Q: What does ML-r²SCAN give for CaSnN₂ (I4̄2d)?
A: The stiffness coefficient c66 is 40.4 GPa.

Task: estimate the ML-r²SCAN result for YMn₃O₂(SeO₃)₂Cl (Pmmn).
Answer: stiffness coefficient c66 33.1 GPa

Task: estimate the ML-r²SCAN result for Ag₄SO₅ (I4/m).
Answer: stiffness coefficient c66 20.3 GPa

Task: estimate the ML-r²SCAN result for AgInHfS₃ (P2₁/m).
Answer: stiffness coefficient c66 17.2 GPa

Task: estimate the ML-r²SCAN result for La₂CuGe₂ (C2/m).
Answer: stiffness coefficient c66 46.5 GPa

Q: What does ML-r²SCAN+rVV10 give for O₈H₆Cl₂CuN₂ (C2/m)?
A: The stiffness coefficient c66 is 10.5 GPa.

Task: estimate the ML-r²SCAN result for Sn2Ni2InSb (Pna21).
Answer: stiffness coefficient c66 45.5 GPa

Q: What does ML-r²SCAN give for ZrAlRu (Cmcm)?
A: The stiffness coefficient c66 is 76.9 GPa.

Task: estimate the ML-r²SCAN result for Sc6GeP3S2 (C2/m).
Answer: stiffness coefficient c66 57.5 GPa

Task: estimate the ML-r²SCAN+U result for GeUO₄ (Pbam).
Answer: stiffness coefficient c66 53.8 GPa

Q: What does ML-r²SCAN give for ZrTiNi₆Ir₂W (P4/nmm)?
A: The stiffness coefficient c66 is 140.4 GPa.

Task: estimate the ML-r²SCAN result for Cs₄Ba₈Ag₃Au₉ (P4̄).
Answer: stiffness coefficient c66 9.7 GPa